Estimates, from a fitted model

# ML-estimated bandgap [electronvolts]; ML-estimated high-frequency dielectric constant; ML-estimated melting temperature [K]; ML-estimated formation enthalpy [eV atom⁻¹]; ML-estimated indentation hardness [GPa]
K2Ca3(SnO4)2 4.34 3.29 1854 -2.53 5.0
CsSn0.9Ge0.1Br3 1.81 5.5 731 -1.35 0.59
Ga1.7Cu0.4S2.6 2.56 5.8 1405 -0.87 4.35
tetragonal BeZnS0.1Te1.9 [P-4m2] 2.57 7.0 1450 -0.52 2.86
Au2CdO2 1.70 7.3 1192 -0.50 2.44
ZnZrS0.4Se2.6 1.31 8.1 1384 -1.26 2.30
Ga2Ir2O7 0.63 8.6 1544 -1.44 14.4
In5Sb3Se12 1.27 10.6 954 -0.46 1.13
KSbTe2 0.50 12.8 913 -0.56 0.74
Na2O3P 6.42 2.30 1158 -2.47 3.01
Cd0.9Sr0.1O 2.65 4.92 1583 -1.49 4.57
MnSbS0.4Se1.6Br 1.56 8.8 919 -0.63 1.11
Bi2K2O10Ti3 3.24 5.1 1366 -2.53 4.75
SrCdGe0.25Si0.75S4 3.47 4.95 1324 -1.28 2.73
MgSnF6 7.76 1.93 1222 -3.20 2.84
monoclinic N2NiS2Si2 [C2/m] 2.07 5.6 1480 -0.79 9.0